Machine-learning estimates for possibly hypothetical materials (not calculations):

We ran ML-r²SCAN on RbNF6 in R-3m and found that its formation energy is -1.22 eV/atom.